# Values estimated by a neural network

When AlCa3F3Fe2Ge3 (P4/nmm) is calculated with ML-hybrid DFT (HSE06), the estimated band gap is 0.0 eV.

When AlGaRh2Se2SnZn (R3m) is calculated with ML-GW (G₀W₀@r²SCAN), the estimated band gap is 0.4 eV.

We ran ML-hybrid DFT (HSE06) on LuNaO8S2 (P2/c) and found that its estimated band gap is 7.9 eV.

When AsAuSr2 (Amm2) is calculated with ML-hybrid DFT (HSE06), the estimated band gap is 0.2 eV.

We ran ML-hybrid DFT (HSE06) on SrGaAlSiO6 (P21/c) and found that its estimated band gap is 5.8 eV.

When O24Sb4Sr8Zr3 (I4/mmm) is calculated with ML-evGW0, the estimated band gap is 6.2 eV.

We ran ML-hybrid DFT (HSE06) on Cs4Sb2Zn (R-3m) and found that its estimated band gap is 1.4 eV.

When Cr2MnO5 (Pbam) is calculated with ML-hybrid DFT (HSE06), the estimated band gap is 2.0 eV.

When Na2O (Pnma) is calculated with ML-hybrid DFT (HSE06), the estimated band gap is 3.5 eV.

We ran ML-hybrid DFT (HSE06) on F5MgMn (P21/c) and found that its estimated band gap is 4.0 eV.

We ran ML-hybrid DFT (HSE06) on RaCaMgAsP (Cmc21) and found that its estimated band gap is 1.6 eV.

When Bi2O2Te (I4/mmm) is calculated with ML-HSEsol, the estimated band gap is 0.1 eV.

When AsSe (arsenic monoselenide) (P21/c) is calculated with ML-DD-r²SCANH with spin-orbit coupling, the estimated band gap is 2.1 eV.

When Mn3O8Pd2 (C2/m) is calculated with ML-HSEsol, the estimated band gap is 1.7 eV.

We ran ML-hybrid DFT (HSE06) on Al2SrS4 (P213) and found that its estimated band gap is 4.6 eV.

When BaCeCuTe3 (Cmcm) is calculated with ML-hybrid DFT (HSE06), the estimated band gap is 1.5 eV.

We ran ML-hybrid DFT (HSE06) on CaCoTi(NO4)3 (R3c) and found that its estimated band gap is 3.1 eV.

When BrIn5S5 (Pmn21) is calculated with ML-hybrid DFT (HSE06), the estimated band gap is 1.8 eV.

When K3NaHg2F9 (P-3m1) is calculated with ML-hybrid DFT (HSE06), the estimated band gap is 0.0 eV.

We ran ML-hybrid DFT (HSE06) on Mg2MnSe3 (P-1) and found that its estimated band gap is 3.0 eV.

When Bi9Ca8CsHgSn2 (Cccm) is calculated with ML-hybrid DFT (HSE06), the estimated band gap is 0.1 eV.

When BeC5FeK2N6 (P-1) is calculated with ML-hybrid DFT (HSE06), the estimated band gap is 4.9 eV.

We ran ML-hybrid DFT (HSE06) on Be15CdGe16P32 (P-4) and found that its estimated band gap is 1.5 eV.

We ran an ML model of an optimally tuned hybrid with spin-orbit coupling on Hg2SO4 (P2/c) and found that its estimated band gap is 4.2 eV.